Machine-learning estimates, not calculations

monoclinic HfO2, extra Mn atom between lattice sites paired with one Be atom in an interstitial position at nearest-neighbour distance by estimated HSE06 -> fixed-charge binding energy for Be_i(+2) + Mn_i(-1) → Be_i–Mn_i(+1) 1.33 eV
θ-Al2O3 in C2/m, #12, Mg-for-Al substitution neighboring the vanadium interstitial by estimated HSE06 (remark: shallow levels aren't counted) -> (+/0) level relative to the valence band maximum 4.06 eV
4H-SiC in P63mc, one Ge atom in place of a host C atom immediately neighbouring B on the C sublattice by ML-estimated HSE06 -> binding energy of the -1 complex 0.03 eV
GaN, vacancy-assisted Ta on Ga sites (with V_Ga), q = -1, wurtzite by ML-predicted r2SCAN -> hopping barrier for long-range diffusion 2.56 eV